Predictions of a model fitted to DFT for materials that may not exist

compound; symmetry; case; theory; remark; result
Ti12In3GaB16; R-3m; -; ML-DFT-r2SCAN; -; free-carrier plasma frequency 2.98 eV
Gd3SbS3; C2/m; (10-1) surface; ML-DFT-r2SCAN; -; surface energy γ 0.56 J m-2
film of RhGe on BAs(001); -; -; ML-r2SCAN with HSE06 band edges; this method failed a lab check; n-type barrier height 1.43 eV
W(110) deposited on Ga₂O₃(011̄2) (corundum structure); -; -; ML-r2SCAN+rVV10; this method failed a lab check; separation work 2.49 J m-2
Al₆ZnNa₂O₁₁; C2/c; -; ML-DFT-r2SCAN; -; bulk modulus B 145 GPa
BiGd₉O₁₅; P1̄; -; ML-DFT-r2SCAN; -; r2SCAN-calculated ε_inf 4.32
SnTi₁₀Sb₆; P3̄1m; (213̄0) slab; ML-DFT-r2SCAN; -; WF 4.17 eV
PaSc; R-3m; (0001) surface; ML-r2SCAN+rVV10; -; surface energy γ 1.64 J m-2
Zr₂BaSe₄; Cmcm; -; ML-r2SCAN+rVV10; -; estimated bandgap energy 0.00 eV
a-SiO₂/a-HfO₂ heterostructure with a ternary oxide interlayer of 75 cation% Tb and 25 cation% Po; -; -; ML-DFT-r2SCAN; "a learned potential made the glass; this method failed a lab check; the HfO2 is largely crystalline"; threshold voltage shift ΔVth -0.698 V
K2Zn(H2P2O7)2·2H2O; P-1; Al on Zn's site; ML-DD-RSH-CAM; further charges may be stable; (+1/0) CTL above the VBM 8.48 eV
amorphous Ta0.8In0.2O1.67N0.42 on GaN; -; -; ML-r2SCAN with hybrid band edges; "a learned potential made the glass; this method failed a lab check"; ΔEc (insulator minus the semiconductor) 0.65 eV